Calculated results with some random noise added

[approximate r2SCAN] monoclinic zirconium oxide, Au_i diffusion, triply positive: migration barrier within the (1 0 0) plane = 3.33 eV
[approximate HSE06] alpha-calcium difluoride, oxygen–fluorine complex (O_F–F_i): binding energy of the complex for O_F^0 + F_i^1- ⇌ (O_F-F_i)^1- (positive means attraction) = 0.1 eV
[approximate HSE06] cubic boron monoarsenide, boron vacancy (V_B): double acceptor level (2-/1-) above Ev = 0.89 eV
[approximate r2SCAN] gallium(III) phosphide (GaP), vacancy-assisted diffusion of substitutional selenium on phosphorus sites, doubly negative: three-dimensional migration energy = 2.7 eV
[approximate HSE06] wurtzite GaN [P63mc], As on N's site next to Ge on Ga's site: binding energy of the complex for As_N^0 + Ge_Ga^1+ ⇌ (As_N-Ge_Ga)^1+ (positive means attraction) = 0.38 eV
[approximate HSE06] c-boron nitride, boron vacancy (V_B): acceptor level (1-/0) below Ec = 3.39 eV
[approximate HSE06] β-Ga2O3 [C2/m], Zn on Ga's site next to a vacancy of O: transition level (1-/1+) above Ev = 2.76 eV
[approximate r2SCAN] α-quartz germanium oxide, P_i diffusion, net charge +5: energy barrier for migration along [0 0 1] = 2.17 eV
[approximate HSE06] gallium(III) arsenide (GaAs), sulfur–vacancy complex (S_As–V_Ga) (remark: v_Ga can rearrange into a lower defect): binding energy of the complex for neutral pair from neutral constituents (positive means attraction) = 2.36 eV
[approximate HSE06] germanium (Ge), gallium–vacancy complex (Ga_Ge–V_Ge): acceptor level (1-/0) above Ev = 0.23 eV
[approximate HSE06] 2H-molybdenum(IV) sulfide [No. 194], vacancy–hydrogen complex (V_Mo–H_i): binding energy of the complex for V_Mo^2- + H_i^0 ⇌ (V_Mo-H_i)^2- (positive means attraction) = 1.85 eV
[approximate HSE06] monoclinic hafnium dioxide [No. 14], fluorine–titanium complex (F_O–Ti_Hf): binding energy of the complex for F_O^1+ + Ti_Hf^2- ⇌ (F_O-Ti_Hf)^1- (positive means attraction) = 1.07 eV
[approximate HSE06] zirconium orthosilicate (ZrSiO4) [No. 141], hydrogen–hydrogen complex (H_i–H_i): binding energy of the complex for H_i^1- + H_i^1- ⇌ (H_i-H_i)^2- (positive means attraction) = -0.31 eV
[approximate r2SCAN] Si [Fd-3m], Cu migration by the interstitial mechanism, diamond-cubic, charge +1: three-dimensional migration energy = 0.08 eV
[approximate HSE06] wurtzite BeO [P63mc], B on Be's site next to Li on Be's site: binding energy of the complex for B_Be^1- + Li_Be^1- ⇌ (B_Be-Li_Be)^2- (positive means attraction) = -0.79 eV
[approximate HSE06] 4H-carborundum, He_i diffusion, net charge 0: migration barrier within the (0 0 1) plane = 2.12 eV
[approximate r2SCAN] gallium(III) antimonide (GaSb), Au_i diffusion, singly positive: three-dimensional migration energy = 0.04 eV
[approximate HSE06] corundum (aluminium oxide), carbon–carbon complex (C_Al–C_O) (remark: a level of C_Al–C_O may be missing): binding energy of the complex for C_Al^1+ + C_O^2+ ⇌ (C_Al-C_O)^3+ (positive means attraction) = 3.91 eV
[approximate HSE06] A-lanthanum(III) oxide, hafnium–strontium complex (Hf_La–Sr_La): acceptor level (1-/0) above Ev = 5.01 eV
[approximate r2SCAN] zinc(II) oxide (ZnO), Mo_i diffusion, triply positive, unpaired electrons: 3 (remark: In r2SCAN a form with the displaced host atom further from the guest, or the host further rearranged, lies up to 0.2 eV below the lowest compact form): migration barrier within the (0 0 1) plane = 0.78 eV
[approximate HSE06] low quartz (silicon dioxide), germanium–vacancy complex (Ge_Si–V_Si) (remark: Ge_Si–v_Si(-1) may not be converged; Ge_Si–v_Si can rearrange into a lower defect): binding energy of the complex for Ge_Si^0 + V_Si^1- ⇌ (Ge_Si-V_Si)^1- (positive means attraction) = 1.03 eV
[approximate HSE06] 2H-WSe2 [P63/mmc], O on Se's site next to P on Se's site: acceptor level (1-/0) above Ev = 0.22 eV
[approximate HSE06] indium(III) phosphide (InP), tin–vacancy complex (Sn_In–V_In) (remark: Sn_In–v_In can rearrange into a lower defect; v_In can rearrange into a lower defect): binding energy of the complex for Sn_In^1+ + V_In^2- ⇌ (Sn_In-V_In)^1- (positive means attraction) = 1.37 eV
[approximate HSE06] cubic indium sesquioxide, magnesium–magnesium complex (Mg_In–Mg_In): binding energy of the complex for neutral pair from neutral constituents (positive means attraction) = 0.92 eV
[approximate HSE06] tetragonal SrTiO3 [I4/mcm], vacancy of O next to a vacancy of Ti (remark: sensitive to the host's soft mode; the perfect host can distort, which the reference lacks; the host may rearrange around v_O–v_Ti(+2); a lower state of v_O–v_Ti(+2) may be missing; the host may rearrange around v_Ti(0); v_Ti can rearrange into a lower defect): binding energy of the complex for V_O^2+ + V_Ti^0 ⇌ (V_O-V_Ti)^2+ (positive means attraction) = 1.36 eV
[approximate HSE06] cubic diamond (carbon), oxygen–vacancy complex (O_C–V_C): binding energy of the complex for neutral pair from neutral constituents (positive means attraction) = 5.47 eV
[approximate HSE06] Si2N2O [Cmc21], F on O's site next to F on O's site (remark: the host may rearrange around F_O(0)): binding energy of the complex for neutral pair from neutral constituents (positive means attraction) = 2.17 eV
[approximate HSE06] hafnium zirconate (HfZrO4) [No. 7], carbon–yttrium complex (C_O–Y_Hf), ordered alloy: binding energy of the complex for C_O^1- + Y_Hf^1- ⇌ (C_O-Y_Hf)^2- (positive means attraction) = -0.32 eV
[approximate HSE06] indium gallium zinc oxide (InGaZnO4) [No. 10], indium-site tungsten (W_In), ordered alloy (remark: W_In(+3) may not be converged): triple donor level (2+/3+) above Ev = 1.52 eV
[approximate HSE06] beta-Si3N4 [P63/m], Mg on Si's site next to Ti on Si's site (remark: the host may rearrange around Mg_Si–Ti_Si(+1)): binding energy of the complex for EF at the VBM (positive means attraction) = 0.28 eV